Calculated results with some random noise added

approximate hybrid DFT (HSE06) gives a N–Ta defect pair (NO–TaHf) in baddeleyite-type hafnium oxide (remark: N_O–Ta_Hf(+6) has rearranged away from the named sites; N_O–Ta_Hf(+6) may not be converged; N_O(+5) may not be converged) a binding energy E_b for N_O••••• + Ta_Hf• → (N_O–Ta_Hf)•••••• (positive = bound) of -1.5 eV.